{"formula": "titanium silicon yttrium oxynitride glass (Si/(Ti+Si+Y) = 0.4, Y/(Ti+Si+Y) = 0.15, N/(N+O) = 0.2)", "xc": "ML-DFT-r2SCAN", "remark": "a learned potential made the glass", "formation energy per atom [eV atom⁻¹]": -2.69}
{"formula": "Hg₃AsSe₄I homobilayer", "xc": "ML-r2SCAN+rVV10", "remark": "this method failed a lab check", "separation energy per unit area [J/m²]": 0.314}
{"formula": "orthorhombic ScGe₃N₅", "sg": "No. 62", "case": "Sc vacancy migration, ion charge: 2, path: the easiest", "xc": "ML-HSE06 on a learned potential's paths", "migration barrier [eV]": 2.29}
{"formula": "orthorhombic intermetallic ThNi₂In", "sg": "No. 51", "xc": "ML-DFT-r2SCAN", "compression modulus [GPa]": 102}
{"formula": "orthorhombic NdAgSBr₂", "sg": "No. 63", "xc": "ML-DFT-HSE06", "remark": "4f levels left out", "predicted energy gap [eV]": 2.70}
{"formula": "monoclinic potassium beryllium actinium fluoride KBeAcF₆", "sg": "No. 11", "xc": "ML-DFT-r2SCAN", "compression modulus [GPa]": 54}
{"formula": "CoCu4", "sg": "P3121", "xc": "ML-DFT-r2SCAN", "predicted energy gap [eV]": 0.00}
{"formula": "monoclinic intermetallic Y₂RhPt₃Al₄", "sg": "No. 12", "xc": "ML-DFT-r2SCAN", "predicted energy gap [eV]": 0.00}
{"formula": "Te₀.₆₂Ge₀.₂₁Sb₀.₁₇ glass", "xc": "ML-r2SCAN+D3", "remark": "a learned potential made the glass", "predicted E_gap (excl. tail states) [eV]": 0.93}
{"formula": "orthorhombic CuFeZnAlO₅", "sg": "No. 19", "case": "Nd-on-Zn substitution", "xc": "ML-r2SCAN with HSE06 band edges", "remark": "further charges may be stable; 4f levels left out", "charge-state transition level (1+/0) referenced to the VBM [eV]": 2.65}
{"formula": "rhombohedral strontium scandium oxide Sr₃Sc₄O₉", "sg": "No. 148", "xc": "ML-r2SCAN+rVV10", "formation energy from the elements [eV atom⁻¹]": -3.59}
{"formula": "NdAsO4", "sg": "P21/c", "case": "(10-2) surface, from the bulk band edges", "xc": "ML-DFT-r2SCAN", "remark": "4f levels left out", "E_vac − E_VBM [eV]": 7.81}